Formula & Symmetry & Functional & ħω_p [eV] \\
\hline
La3PrBS3 & R3m & ML-r2SCAN meta-GGA & 3.02 \\
tetragonal LaY$_{3}$Cu$_{2}$ & P4/mmm & ML-r2SCAN meta-GGA & 3.57 \\